README: all listed values are machine-learned estimates of what the stated method would give and should not be cited as calculations or measurements. Some random noise has been added.

Next is the C_i defect at the silicon(111) face beneath a layer of PdGa (remark: an idealized interface), where ML-estimated r²SCAN puts the segregation energy (dopant energy at the best interface site minus that inside the semiconductor) at -2.45 eV.
Here the segregation energy per atom (most stable interface position minus a position inside the semiconductor) for one Sn atom in place of a host Si atom at the nickel germanide (MnP type)/SiGe(001) interface (remark: an idealized interface) is given by ML-estimated r²SCAN as -0.3 eV.
The ML-estimated r²SCAN number for the segregation energy of substitutional Te on the Si site at the plane of contact between a-Al₂Mg₂O₅ and silicon(001) (remark: an idealized interface; a learned potential made the glass) is about -0.92 eV.
For a single Sn atom replacing Si sitting between the tantalum monoboride film and the SiGe(110) surface (remark: an idealized interface), the ML-estimated r²SCAN dopant segregation energy (best interface site relative to the semiconductor interior, negative if the interface is preferred) is -0.2 eV.
Next is an interstitial Co atom at the junction of Zr₃Si₂ and germanium(110) (remark: an idealized interface), where ML-estimated r²SCAN puts the segregation energy (negative when the best interface site is more stable than a site inside the semiconductor) at -2.33 eV.
